Machine-learning estimates for materials that may not exist:

crystal & symmetry & system & method & result \\
\hline
Ag2Au5Zn5 & C2/m & - & ML-r2SCAN & ω$_p$ 7.42 eV \\
RbBaHgSb & F-43m & (110) surface, from the bulk band edges & ML-r2SCAN & valence band maximum below the vacuum level 3.17 eV \\
C$_8$H$_{14}$CaCl$_2$N$_6$O$_4$ & P$\bar{1}$, no. 2 & - & ML-r2SCAN+rVV10 & average electron effective mass 8.8 m0 \\
VInFe$_2$Au$_2$O$_{10}$ & C2/c, no. 15 & - & ML-r2SCAN+U & heat of formation -1.37 eV per atom \\
solid solution of scandium in ruthenium at a temperature of 550 K & - & - & ML-r2SCAN & Gibbs free energy of grain boundary segregation -0.57 eV \\
TiFe3ZnB & P6/mmm & - & ML-r2SCAN & shear modulus μ 76 GPa \\
Pd$_8$Ga$_2$Al(201) slab & C2/m, no. 12 & - & an ML model of the study of adsorption in HSE06+D4 (starting from r2SCAN's structures) & H adsorption energy (HSE06+D4) -0.58 eV \\
Ta$_3$N$_2$ & P6$_3$/mmc, no. 194 & - & ML-r2SCAN+rVV10 & ω$_p$ 4.12 eV \\